Machine-learning estimates, not calculations

| crystal | case | method | result |
|---|---|---|---|
| 3C-SiC | complex of substitutional B on the C sublattice and substitutional S on the C sublattice | ML-estimated HSE06 | E_B (neutral) 2.51 eV |
| zinc-blende ZnS | Ag on Zn's site next to Mg on Zn's site | surrogate HSE06 | binding energy (positive if they attract) (between neutral defects) 0.1 eV |
| ZrO2 | Mn on interstitial sites in the +1 charge state, monoclinic | ML-HSE06 | diffusion barrier 2.91 eV |
| zinc-blende InP | Cd on In moving with a neighbouring V_In in the -4 charge state | surrogate HSE06 | migration enthalpy 1.85 eV |